At the ML-r2SCAN+rVV10 level, non-crystalline Si45Se38Ni17 (remark: a learned potential made the glass) shows a density of 3.7 g/cm³.
At the ML-r2SCAN level, a-Y64Fe36 (remark: a learned potential made the glass) shows a density of 5.0 g/cm³.
At the ML-r2SCAN+rVV10 level, amorphous Zn47Ge27Si26 oxide (remark: a learned potential made the glass) shows a density of 4.2 g/cm³.
According to ML-r2SCAN+rVV10, non-crystalline GeO2-SiO2-BaO (34 mol% SiO2 and 30 mol% BaO, balance GeO2) (remark: a learned potential made the glass) has a density of 4.1 g/cm³.
According to ML-r2SCAN+rVV10, amorphous Ge31As46S23 (remark: a learned potential made the glass) has a density of 4.3 g/cm³.
According to ML-r2SCAN, non-crystalline Fe55B33Ge12 (remark: a learned potential made the glass) has a density of 7.1 g/cm³.
At the ML-r2SCAN+rVV10 level, non-crystalline TiO2-SrO-Al2O3-ZrO2 (16 mol% SrO, 8.5 mol% ZrO2 and 6.4 mol% Al2O3, balance TiO2) (remark: a learned potential made the glass) shows a density of 4.1 g/cm³.
At the ML-r2SCAN+rVV10 level, non-crystalline Te39Se31Ge30 (remark: a learned potential made the glass) shows a density of 4.9 g/cm³.
According to ML-r2SCAN, a-Mo51Al18La16Zr15 (remark: a learned potential made the glass) has a density of 7.3 g/cm³.
At the ML-r2SCAN+rVV10 level, amorphous Si43B38Al19 oxide (remark: a learned potential made the glass) shows a density of 2.1 g/cm³.
According to ML-r2SCAN+rVV10, non-crystalline TeO2-SnO2-ZnO (37 mol% SnO2 and 23 mol% ZnO, balance TeO2) (remark: a learned potential made the glass) has a density of 5.9 g/cm³.
At the ML-r2SCAN+rVV10 level, non-crystalline In2O3-ZnO-Al2O3-Ga2O3 (32.5 mol% In2O3, 17.5 mol% Al2O3 and 8.7 mol% Ga2O3, balance ZnO) (remark: a learned potential made the glass) shows a density of 5.6 g/cm³.
According to ML-r2SCAN+rVV10, non-crystalline SnO2-SiO2-WO3-In2O3 (22.2 mol% SiO2, 19 mol% WO3 and 5.8 mol% In2O3, balance SnO2) (remark: a learned potential made the glass) has a density of 5.7 g/cm³.
According to ML-r2SCAN+rVV10, non-crystalline Al2O3-TiO2-Sc2O3 (40 mol% TiO2 and 15.2 mol% Sc2O3, balance Al2O3) (remark: a learned potential made the glass) has a density of 3.5 g/cm³.
According to ML-r2SCAN+rVV10, non-crystalline Nb2O5-SiO2-TiO2 (31.6 mol% Nb2O5 and 10.5 mol% TiO2, balance SiO2) (remark: a learned potential made the glass) has a density of 3.3 g/cm³.
At the ML-r2SCAN+rVV10 level, non-crystalline S65Ga18Sb17 (remark: a learned potential made the glass) shows a density of 3.5 g/cm³.